Surrogate-model predictions

* P42/mnm TaO2(100) on Pnma GeSe(100): estimated r2SCAN+rVV10 (remark: this method failed a lab check: work of separation) work per unit area to separate the interface into two free surfaces 0.42 J/m²